the CrNi₂Ga₂(112̄0) surface (space group P3̄m1) was studied in an ML model of the study of adsorption in HSE06+D4 (starting from r2SCAN+rVV10's structures), where its adsorption energy E_ads of COOH calculated using HSE06 with the D4 dispersion correction equals -1.55 eV.